Formula, Method, Valence offset (film less substrate) [eV]
C2/c Li3TaO4(001) on I-42d AgAlS2(101), ML-r2SCAN+rVV10 with HSE06 band edges, -2.56
Ibam SiS2(100) on I-42d CuInS2(101), ML-r2SCAN+rVV10 with HSE06 band edges, -1.43
F-43m AlP(100) on Pnma CuSbS2(001), ML-r2SCAN+rVV10 with HSE06 band edges, -0.10
film of Cr2O3 (0001) on cubic SrZrO3 (100), ML-r2SCAN+rVV10 with HSE06 band edges, 0.26